## BeCd<sub>3</sub>Ru<sub>12</sub>O<sub>4</sub> (No. 74), (001) surface plane
ML-DFT (r2SCAN) results
surface energy: 0.7 J/m2

## SrGe<sub>0.75</sub>Ti<sub>0.25</sub>O<sub>3</sub>/KTaO<sub>3</sub>, (001) orientation, at the in-plane lattice constant of SrHf<sub>0.5</sub>Ti<sub>0.5</sub>O<sub>3</sub>
an ML model of a dielectric-dependent hybrid + SOC results
remark: this method failed a lab check
hole barrier from the first layer into the second: 0.3 eV